ML estimates (not calculations).

Zr31Ta6ZnN41 (Pm-3m); ML-DFT-r2SCAN; bulk modulus: 269 GPa
crystalline Mo3TiN4/a-Al2O3; ML-DFT-r2SCAN (remark: a learned potential made the glass; this method failed a lab check); effective work function: 3.62 eV
HfAl3–GaAs(110) interface; ML-r2SCAN with HSE06 band edges (remark: this method failed a lab check); electron barrier: 0.52 eV
In0.0625Al0.9375P/ZnS0.3125Se0.5Te0.1875 on GaAs(001); ML-HSE06+SOC (remark: this method failed a lab check); hole barrier from the first layer into the second: -0.13 eV
Sb4(P2Se6)3 (P21/c), F_{Se}, in the growth limit that most favours this defect; ML-r2SCAN+rVV10 with HSE06 band edges (remark: further charges may be stable); formation energy with Fermi level in mid gap: 0.83 eV
Hf5Ge4Ga (P4/mmm); ML-DFT-r2SCAN; plasma frequency: 4.53 eV
GdGaO3 (Pnma), (012) surface; ML-DFT-r2SCAN; surface energy: 1.48 J/m2
a-Ni50W22Ir19P9 (at.%); ML-DFT-r2SCAN (remark: a learned potential made the glass); formation energy: -0.02 eV/atom